Predictions of a model fitted to DFT for materials that may not exist (not first-principles results)

We ran ML-r2SCAN+rVV10 on C10H8SnN14 (P-1) and found that its valence band DOS mass is 8.8 m₀.
We ran ML-r2SCAN+U on NaCa2PuO6 (P21/c, no. 14) and found that its valence band DOS mass is 7.0 m₀.
We ran ML-r2SCAN+rVV10 on K3TlCl6 (P21/c, no. 14) and found that its valence band DOS mass is 13.0 m₀.
When C12H6N4O2Re2 (P21/c) is calculated with ML-r2SCAN+rVV10, the valence band DOS mass is 7.1 m₀.
We ran ML-r2SCAN on NdGd2Y3Cd6O12 (P-3m1, no. 164) and found that its valence band DOS mass is 2.26 m₀.
When SrAgF4 (C2/c, no. 15) is calculated with ML-r2SCAN, the valence band DOS mass is 13.5 m₀.
When Cs3Sr2F7 (I4/mmm, no. 139) is calculated with ML-r2SCAN, the valence band DOS mass is 16.5 m₀.
When Ca2CdBr6 (P-31m) is calculated with ML-r2SCAN+rVV10, the valence band DOS mass is 4.4 m₀.
We ran ML-r2SCAN on CsNaMgZnBO4 (R3) and found that its valence band DOS mass is 8.3 m₀.
We ran ML-r2SCAN+U on Li3Ni2Cr2O8 (P-1, no. 2) and found that its valence band DOS mass is 4.1 m₀.
We ran ML-r2SCAN+rVV10 on C6H9O9N3 (P-1, no. 2) and found that its valence band DOS mass is 9.4 m₀.
We ran ML-r2SCAN on BaBeCr2O8 (R-3, no. 148) and found that its valence band DOS mass is 10.3 m₀.